# Predictions of a model fitted to DFT for real and hypothetical materials (not first-principles results)

We ran ML-hybrid DFT (HSE06) on silicon on the strontium site in Sr2Si2AsP3 [C2] (remark: further charges may be stable) and found that its (+/0) defect level above the top of the valence band is 0.64 eV.